Surrogate-model predictions

Mo<sub>3</sub>B<sub>2</sub>(100) (P4/mbm)/AgCu<sub>2</sub>PS<sub>4</sub>(010) (Pmn2<sub>1</sub>) was studied in ML-r2SCAN+rVV10 (remark: this method failed a lab check: work of separation), where its work of separation equals 3.09 J/m².